Estimates only: a machine-learned model predicted what each named method would give, and no value below is a calculation or measurement. Some random noise has been added.

Surrogate HSE06 predicts the binding energy (cost of moving the two defects far apart, all species neutral) for one S atom in place of a host O atom paired with the Ni_Sn substitutional defect at nearest-neighbour distance in rutile SnO2 to be about 1.5 eV.
The surrogate HSE06 number for the defect-pair binding energy (all species neutral, positive for attraction) of one Fe atom in an interstitial position in the first coordination shell of Pt on the Si sublattice in zircon, ZrSiO4 is about 5.3 eV.
Next is Cd substituting for Al in the first coordination shell of a single H interstitial in wurtzite AlN, where surrogate HSE06 puts the pair binding energy (energy of the isolated neutral defects minus that of the neutral pair) at 5.0 eV.
We report the surrogate HSE06 defect binding energy (pair and separate parts all uncharged, positive means bound) for one Cl atom in an interstitial position immediately neighbouring Zn at a site normally held by Sn in rutile SnO2 as 2.64 eV.
For the neutral binding energy (referenced to the two isolated neutral defects, positive if pairing is favoured) of Nb occupying one Ti site in the first coordination shell of one B atom in place of a host Ti atom in SrTiO3 (I4/mcm), surrogate HSE06 yields about 3.1 eV.
Turning to an adsorbed Sc atom paired with a single Se atom replacing S at nearest-neighbour distance in monolayer WS2, the surrogate HSE06 binding energy (neutral pair relative to its separate neutral parts, positive if bound) amounts to 0.5 eV.
Evaluating the pair binding energy for Y on the Ga sublattice in the first coordination shell of an empty O lattice site in β-Ga2O3 (remark: all defects neutral) with surrogate HSE06 gives -0.1 eV.
Note that the surrogate HSE06 complex binding energy (sum of the two neutral formation energies minus that of the neutral pair) for an extra B atom between lattice sites and one Sn atom in place of a host Si atom side by side in ZrSiO4 is 1.7 eV.
The surrogate HSE06 functional places the neutral-state binding energy for substitutional Bi on the Si site directly beside Cl at a site normally held by C in 4H-SiC at about 1.0 eV.
Note on an interstitial N atom and an interstitial Cl atom on neighbouring sites in rock-salt MgO: neutral-state binding energy with surrogate HSE06 is about 2.07 eV.
